Estimates for ideal, clean interfaces

At the ML-predicted r2SCAN+rVV10 level, iridium oxide (101) covered by HfIr₃ (100) shows a work of separation of 4.5 J/m².
According to ML-predicted r2SCAN+rVV10, tetragonal molybdenum dioxide (101) covered by BaAg₂ (011) has a work of separation of 1.6 J/m².